| Crystal | Method | Remark | Young's modulus [GPa] |
|---|---|---|---|
| amorphous Si52Na25Ti23 oxide | ML-r2SCAN+rVV10 | a learned potential made the glass | 60 |
| amorphous Ta$_{0.53}$Zr$_{0.47}$O$_x$ | ML-r2SCAN+rVV10 | a learned potential made the glass | 112 |
| amorphous HfTaGeO$_x$ (Hf:Ta:Ge = 78:15:7) | ML-r2SCAN+rVV10 | a learned potential made the glass | 137 |
| amorphous Ti–Ni–Si–B (51 at.% Ti, 13 at.% Ni, 23 at.% Si and 13 at.% B) | ML-DFT-r2SCAN | a learned potential made the glass; the modulus is about 15% above a fully relaxed glass's | 156 |
| amorphous As12S52Se36 | ML-r2SCAN+rVV10 | a learned potential made the glass | 10.9 |
| amorphous boron silicon oxynitride (B$_{0.68}$Si$_{0.32}$O$_{0.9}$N$_{0.506}$) | ML-r2SCAN+rVV10 | a learned potential made the glass | 71 |
| amorphous Ti$_{0.56}$Ta$_{0.37}$Zr$_{0.04}$Al$_{0.03}$O$_x$ | ML-r2SCAN+rVV10 | a learned potential made the glass | 107 |
| amorphous Hf$_{0.71}$Mg$_{0.29}$O$_x$ | ML-r2SCAN+rVV10 | a learned potential made the glass | 146 |